Throughout this document, values are a machine-learned model's estimates of what the named functional would produce, not calculations or measurements. Some random noise has been added.

Our estimated HSE06 estimate of the neutral-pair binding energy (positive when the pair is more stable than its separate neutral parts) for a pair of adjacent defects in SiGe comprising Sr occupying one Si site and Ta on the Ge sublattice is 3.1 eV.
Modelling TaB(111) (CrB structure) coated with Al(111), with 1.2e15 H atoms per square centimetre at the boundary (remark: not checked against measurements) with estimated r2SCAN, one finds that the relaxed work of adhesion is 1.26 J/m2.
For one Mg atom in place of a host Ge atom in the first coordination shell of the Zn_Si substitutional defect in SiGe, estimated HSE06 gives the pairing energy (isolated neutral defects minus neutral pair, positive if bound) as 1.4 eV.
The binding energy obtained with estimated HSE06 for Nb on a host lattice site directly beside interstitial B in silicon (remark: all defects neutral) is 2.22 eV.
For a single H interstitial at the interface between Nb6C5 and Si(111) (remark: an idealized interface), we find the estimated r2SCAN dopant segregation energy (positive if the dopant prefers the semiconductor interior to every interface site) to be about -1.37 eV.
Applied to the first-neighbour pair formed by La occupying one Al site and As on the N sublattice in wurtzite AlN, estimated HSE06 gives the pairing energy (isolated neutral defects minus neutral pair, positive if bound) as -0.90 eV.
Method: estimated HSE06; property: pairing energy (isolated neutral defects minus neutral pair, positive if bound); structure: the nearest-neighbour configuration of an interstitial Zr atom and one N atom in an interstitial position in BN (P63/mmc); value: about 4.7 eV.
